Properties predicted by machine learning for materials that may not exist (not calculations)

When monoclinic Ca3Ni2Si4 (C2/m, #12) is calculated with ML-r2SCAN, the plasma energy is 3.65 eV. We ran ML-r²SCAN+U on monoclinic BaAc2MoO6 (P21/c, #14) and found that its rigidity modulus is 40.3 GPa.